The numbers that follow are not calculations or measurements: all are machine-learned estimates of what the specified method would give. Some random noise has been added.

Estimated best-site segregation energy for one F atom in an interstitial position at the Ge(111) face beneath a layer of Mo2B (remark: an idealized interface) (surrogate r2SCAN): -1.7 eV.
The attachment energy (one extra neutral interstitial joining a neutral cluster, positive if bound) that surrogate HSE06 assigns to Ru at an interstitial site attached to a dopant-vacancy complex of composition Zn4V in Si is about 2.4 eV.
The value we adopt for the surrogate r2SCAN interface segregation energy of substitutional Sb on the Si site at the SiGe(001) face beneath a layer of HfSi2 (C49) (remark: an idealized interface) is about -1.2 eV.
Using surrogate HSE06, we find that the complex binding energy (sum of the two neutral formation energies minus that of the neutral pair) for the nearest-neighbour configuration of one Be atom in place of a host La atom and Sb at a site normally held by Al in LaAlO3 (R-3c) is 4.8 eV.
With exchange and correlation described by surrogate HSE06, the complex binding energy (sum of the two neutral formation energies minus that of the neutral pair) for interstitial Ag in the first coordination shell of Cl at an interstitial site in θ-Al2O3 is about 4.4 eV.
Result for a single Nb interstitial in the interfacial region of BeCu/SiGe(001) (remark: an idealized interface), surrogate r2SCAN level, bulk-to-interface transfer energy (dopant energy at the best interface site minus that in the semiconductor): -2.1 eV.
Surrogate r2SCAN | an extra Au atom between lattice sites at the Pb/SiGe(001) interface (remark: an idealized interface) | interfacial segregation energy | -2.7 eV
For baddeleyite-type ZrO2(111) coated with Pd(111), with 1/4 ML of S at the boundary (remark: this method failed a lab check: a work of adhesion's change between two substrates), the work of separation at the surrogate r2SCAN+rVV10 level of theory is about 0.53 J/m².
Evaluating the segregation energy (negative when the best interface site is more stable than a site inside the semiconductor) for Sb at a site normally held by Ge at the junction of Ir2Si (Co2Si type) and Ge(110) (remark: an idealized interface) with surrogate r2SCAN gives -1.4 eV.
